compound, space group, case, theory, remark, result
Sc2Si2O7, Fd-3m, "chlorine substitutional on oxygen (Cl_O), in the growth that favours it most", ML-r²SCAN with HSE06 band edges, further charges may be stable, formation energy with Fermi level in mid gap 3.06 eV
Cs2Rb2Mn3Sn3F16, P6_3mc, -, ML-r²SCAN+U, -, shear modulus 14.4 GPa